Crystal  Symmetry  Method  Predicted bandgap [eV]
Zn3Mg4O7  No. 2  an ML model of an optimally tuned hybrid  5.4
KNa4Si2BiO9  P-1  ML-HSE  3.4
Hg5Te4Se  R3m  ML-HSE06+D3  0.0
Rb11Sb3O13  No. 6  ML-HSE  3.5
Hg6Te3SeF4  No. 36  ML-HSE  1.4
PaZn2Ag3O6  No. 2  ML-HSE  2.6
In2BeP2Te  No. 31  ML-HSE  1.7
ReFe3O8  No. 65  ML-HSE  1.7
C6Cl2F4  No. 14  ML-HSE  4.5
CaLiK2I5  No. 36  ML-HSE  4.7
SnZnAg2Se2S2  No. 1  ML-HSE  1.3
GaIn3Ge2O10  No. 63  ML-GW (G0W0@r2SCAN)  3.9
LaAgTeSeO6  Pbam  ML-HSE  4.3
VMg3O4  No. 194  ML-PBE0  3.7
Cd3PI3  No. 36  ML-HSE  2.4
Nb10Sr3Ra2O30  No. 1  ML-HSE  3.5